Na2CoSe2O6 [C2/m] | ML-hybrid DFT (HSE06) | high-frequency dielectric constant: 3.1
GaAs0.25P0.75/In0.1875Al0.8125As0.1875P0.8125 on GaP(001) | ML-HSE06 + SOC (remark: this method failed a lab check) | CBO (In0.1875Al0.8125As0.1875P0.8125 − GaAs0.25P0.75): -0.5 eV
AlCoMg2O5 [P1] | ML-r²SCAN+U | modulus of rigidity (G): 106 GPa
Ce2Ir3Al [Cmmm], (151) surface | ML-DFT (r2SCAN) | work function: 3.2 eV
platinum(001)/Al2SiO5(101) stack | ML-r²SCAN+rVV10 with HSE06 band edges | Ec − EF at the interface: 3.6 eV
Bi2As4O13 [C2/c], (010) surface | ML-DFT (r2SCAN) | IP: 8.0 eV
InSe [P6_3/mmc], F_i defect | an ML model of the study of a defect (r²SCAN+rVV10, against HSE06's band edges) (remark: further charges may be stable) | defect formation energy E_f (EF at midgap, most favorable chemical potentials): 0.7 eV
Y2Cu11Si2Rh [Pnma] | ML-DFT (r2SCAN) | Drude plasma energy ħΩ_p: 3.3 eV
Al2Y6C [P-3m1] | ML-DFT (r2SCAN) (remark: without LO-TO splitting) | highest-frequency Γ mode without LO–TO splitting: 398 cm-1
Rb2VTeW3S16 [R3m] | ML-r²SCAN+rVV10 | hole eff. mass: 7 m0
Ba-Nb-La-O glass (cation ratio Ba:Nb:La = 50:27:23) | ML-DFT (r2SCAN) (remark: a learned potential made the glass) | static relative permittivity: 17
Si19.1Y13.5La4.9O55.6N6.9 glass | ML-hybrid DFT (HSE06) (remark: a learned potential made the glass) | estimated electronic gap counting tail states: 4.9 eV
ScI3 in bilayer form | ML-r²SCAN+rVV10 (remark: this method failed a lab check) | work of separation: 0.19 J m-2
Al0.4375In0.5625P/Ga0.75In0.25As on a (001) In0.75Al0.25As substrate | ML-HSE06 + SOC (remark: this method failed a lab check) | CBO (In0.25Ga0.75As − In0.5625Al0.4375P): -0.7 eV
germanium-antimony-selenium glass (14 at.% Ge, 14 at.% Sb and 72 at.% Se) | an ML model of a learned potential | density ρ: 4.5 g cm⁻³
film of RuGa2(111) on perovskite calcium stannate (010) | ML-r²SCAN+rVV10 (remark: this method failed a lab check) | work of separation: 1.9 J m-2